Within ML-r²SCAN+U+rVV10, Ti$_{3}$TeCl$_{7}$ (P3m1) is found to have a m$_{h}$* of 5.8 m₀.
Ca$_{2}$Pt$_{3}$Si (P6$_{3}$/mmc) was studied in ML-r²SCAN, where its estimated bandgap equals 0.00 eV.
Within ML-r²SCAN+rVV10, GeC$_{2}$O$_{4}$(40-1) surface (C2/c) is found to have a γ$_{surf}$ of 0.18 J m⁻².
Within ML-r²SCAN, HfPt$_{2}$Ag (P4/mmm) is found to have a shear modulus of 70 GPa.